Estimates, from a fitted model

# ML-estimated thermal conductivity [W/(m K)]; ML-estimated Debye temperature [K]; ML-estimated highest phonon frequency [cm-1]
Fe₁.₈₇Mg₀.₁₃SiO₄ 2.9 526 961
PdTmSb 3.0 269 174
HoN2 12 424 1138
F4LiLu0.36Y0.64 4.3 397 487
Ag₂BeSe₄Sn (I-4) 0.71 201 482
NaEuTe2 1.6 160 145
NaSe5 0.8 153 260
Sn₀.₉₅Ge₀.₀₅As (Fm-3m) 26 225 125
Sr3Ga0.5In0.5Sb3 0.9 210 199
BaRbF₃ 1.9 245 288
Ca4GdGa3Te10 (Cm) 0.70 182 253
EuMg2S2 3.0 316 306
FeCsO₂ 3.1 283 708
Zn₃Si₃BAs₇ 7.3 363 594
CeOSbS₂ 0.9 256 481
Sc₁.₅₆Yb₀.₄₄Si₂O₇ 5.3 621 1096
BaSi5In4O17 2.9 472 1074
Ag₃NbS₃.₄Ge₀.₆ 0.63 207 430
ZnTa₃As₇ 4.8 344 292
PtI₂ 2.5 120 190
Ba6Na2Ir4O15 1.6 302 716
Zr₀.₆Ti₀.₄CoSb 12 396 270
Ca₁.₀₀₄Hf₀.₀₀₀₈Mg₀.₉₈₂Mn₀.₀₀₂₃Fe₀.₀₁₁C₂O₆ 5.7 580 1472
Ca₂.₉₈Fe₀.₀₂Al₂Si₃O₁₂H₀.₂₈ 6.1 816 1117
IrOS 15 359 633
SrSnS₂ 1.4 240 262
In₅Bi₃O₁₂ (C2/m) 2.6 331 685
Pr3Ga5O12 6.4 500 751
BaGa2SiSe6 0.65 220 447
Tb₃PO₇ 1.9 427 1016
Fe₂Ti₅HoSb₃ 3.7 337 306
PdNb₂S₆ 13 269 443